# Approximate values from a learned model for known or invented materials

monoclinic CdAg2SiTeSe3 [Cm] was studied in ML-r2SCAN meta-GGA, where its ε∞ (r2SCAN) equals 7.8. Within ML-r2SCAN+U, ZnNiFeGaO5 [P-1] is found to have an electron band mass of 8 m0. P6222 NbGe2(10-10) on P212121 Rb2S5(001) was studied in ML-r2SCAN+rVV10 (remark: this method failed a lab check), where its W_sep equals 1.8 J/m^2. a film of Sr3Mn on a-HfSiO4 was studied in ML-r2SCAN meta-GGA (remark: a learned potential made the glass; this method failed a lab check), where its effective work function equals 3.6 eV. Within ML-DFT (PBEsol), a (1 2 0)-oriented surface of tetragonal Cu3P (copper(I) phosphide) [P4_2/n] is found to have a WF of 4.8 eV. A neutral Na monovacancy in monoclinic GaNaOP [P2_1/c] (μ_Na at the Na-rich limit) was studied in ML-r2SCAN meta-GGA, where its ΔEf equals 2.8 eV. Within ML-r2SCAN meta-GGA, Ti3Ni12Si [P4/mmm] is found to have a ΔEf of -0.5 eV per atom. Within ML-r2SCAN meta-GGA, CaBi6O4(PO4)4 [P-1] is found to have an εs of 34.